ML estimates for known or invented materials:

Pm-3m LaPd3(110) on C2/m In2Ge2O7(010)
functional: ML-r²SCAN+rVV10
remark: this method failed a lab check
ideal work of separation (W_sep): 2.29 J m-2

Mg2MnO5Bi (space group Pbam)
functional: ML-r²SCAN+U
remark: without LO-TO splitting
maximum zone-center phonon frequency (no LO-TO splitting): 705 cm-1

Zr4Nb2Al9Co3Ru5 (space group I4/mmm)
functional: ML-DFT (r2SCAN)
predicted band-gap energy: 0.00 eV

SnNi6F12 (space group R-3), neutral vacant Ni site, Ni-rich limit
functional: ML-r²SCAN+rVV10
defect formation enthalpy ΔHf: 0.44 eV